Surrogate-model predictions

- m-hafnium oxide, H_i–Mn_i complex: ML-HSE (remark: shallow levels aren't counted) transition level above valence band (0/-1) 4.32 eV
- orthorhombic yttrium fluoride (space group No. 62), interstitial Ni diffusion, q=+3: ML-estimated HSE migration barrier 1.93 eV
- zircon-type ZrSiO4, Ba_Zr–Ca_Si complex: surrogate HSE (remark: shallow levels aren't counted) transition level above valence band (-2/-4) 2.75 eV
- 4H-SiC (space group P63mc), Sn on Si's site next to Ti on Si's site: surrogate HSE (remark: shallow levels aren't counted) transition level above valence band (0/-1) 3.02 eV
- AlN (aluminum nitride), S_N–Li_i complex: ML-predicted HSE (remark: shallow levels aren't counted) transition level above valence band (+1/0) 4.73 eV
- GaN (gallium nitride), Be_Ga–Ga_i complex: ML-HSE binding energy (positive if they attract) (Fermi level at the conduction band's bottom) 2.3 eV
- ZnO (zinc oxide), V_O-mediated N_O diffusion, q=-1: ML-estimated HSE migration barrier 2.79 eV
- InGaZnO4 (IGZO) (space group No. 10), Lu_Zn–W_Zn complex, an ordered alloy: ML-predicted HSE binding energy (positive if they attract) (Lu_Zn(+1) + W_Zn(+2) → Lu_Zn–W_Zn(+3)) -0.46 eV
- beta-gallium oxide, V_Ga–V_Ga complex: surrogate HSE binding energy (positive if they attract) (v_Ga(-3) + v_Ga(-2) → v_Ga–v_Ga(-5)) -0.99 eV
- anatase (titanium dioxide), Mn_Ti–V_O complex: estimated HSE binding energy (positive if they attract) (Mn_Ti(0) + v_O(+2) → Mn_Ti–v_O(+2)) 0.05 eV
- BN (boron nitride) (space group No. 216), Mg_B–P_N complex: ML-predicted HSE binding energy (positive if they attract) (Mg_B(0) + P_N(0) → Mg_B–P_N(0)) 0.75 eV
- rock salt titanium carbide (space group No. 225), V_Ti-mediated Pt_Ti diffusion: ML-estimated r²SCAN migration barrier 5.14 eV
- ordered Hf0.5Zr0.5O2 (space group No. 7), Zn_Zr–H_i complex, an ordered alloy: ML-estimated HSE binding energy (positive if they attract) (between neutral defects) 4.95 eV
- bixbyite In2O3 (space group Ia-3), interstitial Cl next to interstitial O: surrogate HSE binding energy (positive if they attract) (Cl_i(+1) + O_i(+1) → Cl_i–O_i(+2)) -0.16 eV
- α-alumina, Cd_Al–Se_O complex: surrogate HSE (remark: shallow levels aren't counted) transition level above valence band (+2/+1) 1.17 eV
- rhombohedral lithium tantalate (space group No. 161), interstitial La diffusion, q=+3: ML-HSE migration barrier 3.28 eV
- GaAs (gallium arsenide), interstitial W diffusion, q=+2: surrogate HSE migration barrier 1.28 eV
- Si (silicon), Cr_i–O_i complex: ML-estimated HSE binding energy (positive if they attract) (between neutral defects) 0.55 eV
- monoclinic zirconia, V_Zr–V_Zr complex: ML-predicted HSE binding energy (positive if they attract) (v_Zr(-1) + v_Zr(0) → v_Zr–v_Zr(-1)) 1.31 eV
- zinc-blende GaP (space group F-43m), Nb on Ga's site next to S on P's site: ML-HSE binding energy (positive if they attract) (between neutral defects) 0.99 eV
- CdTe (cadmium telluride), V_Te-mediated I_Te diffusion, q=+3: surrogate r²SCAN migration barrier 1.29 eV
- HfSiO4 (hafnium silicate) (space group No. 141), Cu_i–N_i complex: estimated HSE (remark: shallow levels aren't counted) transition level above valence band (+5/+4) 0.1 eV
- C (space group Fd-3m), Br on C's site next to P on C's site: surrogate HSE (remark: shallow levels aren't counted) transition level above valence band (+3/+2) 0.94 eV
- CaF2 (space group Fm-3m), Au migration by the interstitial mechanism, fluorite-type, charge +1: ML-predicted r²SCAN migration barrier 1.02 eV